Properties predicted by machine learning for materials that may not exist.

## Er₂TiO₄S [Cmce]
ML-DFT (r2SCAN) results
refractive index n: 2.26